Estimates, from a fitted model

Columns: ML-estimated band gap [eV]; ML-estimated formation enthalpy [eV/at.]; ML-estimated bulk modulus [GPa]; ML-estimated Debye temperature θ_D [kelvins]
Nd<sub>0.9</sub>Pr<sub>0.1</sub>CuO<sub>2</sub> | 3.20, -2.52, 112, 295
CsRbCu<sub>3</sub>SnF<sub>12</sub> | 3.66, -2.42, 31.6, 262
ErBTe<sub>3</sub> | 0.92, -0.70, 33.6, 175
tetragonal La<sub>2</sub>Ti<sub>3</sub>MgO<sub>10</sub> (space group No. 139) | 3.39, -3.49, 144, 527
Ca<sub>3</sub>Ge(AsSe<sub>4</sub>)<sub>2</sub> | 1.45, -1.02, 36.8, 220
CeAs<sub>2</sub>BiO<sub>8</sub> | 3.05, -2.06, 103, 363
In2Bi3Se1.4S5.6I | 1.52, -0.50, 34.8, 182
Ag<sub>2</sub>HgGe<sub>2</sub>S<sub>6</sub> | 2.16, -0.33, 37.4, 201
RbSnP | 1.00, -0.45, 31.0, 223
LiBiSe2 | 0.21, -0.73, 40.4, 204
Ba<sub>2</sub>FeWSe<sub>6</sub> | 0.56, -1.17, 43.9, 182
Zn<sub>0.5</sub>S<sub>0.7</sub>Ga<sub>0.3</sub>P<sub>0.5</sub> | 1.85, -0.71, 59, 331
Cu7MgSe5I (space group F-43m) | 1.48, -0.38, 62, 211
Mn(NLaS)<sub>2</sub> | 1.11, -1.67, 93, 313
MnSb1.96Bi0.04Se4 | 0.50, -0.43, 29.2, 162
Ba<sub>4</sub>In<sub>13</sub>BiO<sub>25</sub> | 3.32, -2.11, 138, 366
ZrMgS<sub>3</sub> | 2.47, -1.76, 70, 352
CeBiP<sub>2</sub>O<sub>8</sub> | 3.32, -2.73, 95, 396
VCl<sub>2.92</sub>Br<sub>0.08</sub> | 1.99, -1.49, 16.8, 212
Cl1.2I0.8O7 | 3.87, -0.11, 14.2, 213
Li<sub>2</sub>AsO<sub>3</sub> | 5.36, -2.04, 49.3, 453
K<sub>3</sub>V<sub>0.7</sub>Nb<sub>0.3</sub>S<sub>4</sub> | 2.27, -1.32, 20.2, 209
Nd<sub>2</sub>CCl<sub>2</sub> | 0.53, -1.72, 41.4, 238
Co0.01Zn0.99GeO3 | 4.47, -1.92, 191, 508